amorphous Ge73Zn14Ga13 oxide; ML-DFT-r2SCAN (remark: a learned potential made the glass); zero-frequency dielectric constant 7.8